Calculated results with some random noise added

monoclinic HfO2 (space group P21/c), single Zr atom replacing Hf with Lu at a site normally held by Hf as its nearest neighbour
functional: approximate HSE06
energy of the +1/0 transition above the valence band top: 0.12 eV